Predictions of a model fitted to DFT for possibly hypothetical materials (not simulated directly).

ML-r2SCAN+rVV10 with HSE06 band edges run on CuPd(110) on SrMoO4(001) (scheelite structure) finished: n-type Schottky barrier height = 1.20 eV
ML-GGA-PBEsol run on Hf7Si(110) surface [Pca21] finished: work function φ = 3.63 eV
ML-r2SCAN+rVV10 with HSE06 band edges run on CaWO4(001) [I41/a]/GaSb(110) [F-43m] finished: valence-band offset (CaWO4 minus GaSb) = -4.41 eV
ML-r²SCAN run on a-HfO2/largely disordered Ca3Ir interface, interfacial oxygen 2 nm⁻² (remark: a learned potential made the glass; this method failed a lab check) finished: WF_eff = 3.36 eV
ML-r2SCAN+rVV10 run on GeHfSe3 [Pnma] finished: compression modulus = 26.1 GPa
ML-r²SCAN run on Mg2AgAu2 [P4/mbm] finished: compression modulus = 87 GPa
ML-r²SCAN run on RhSb2/InAs(100) metal-semiconductor junction finished: energy per unit interface area = 0.88 J m⁻²
ML-HSE run on CuInSb2Se5(130) surface [Cmc21], from the bulk band edges finished: ionization energy = 5.40 eV
ML-r2SCAN+rVV10 run on MoSi8As [P4/mbm] finished: predicted E_gap = 0.00 eV
ML-r²SCAN run on amorphous Fe71Ti20B9 oxide (remark: a learned potential made the glass) finished: DC dielectric constant = 17.0
ML-r2SCAN+U run on Ca9Mg3Co6Rh2O24 [P1] finished: E_f = -2.30 eV per atom
ML-HSE run on PtMn(SeO4)2(10-14) surface [R-3], from the bulk band edges finished: ionization energy = 8.16 eV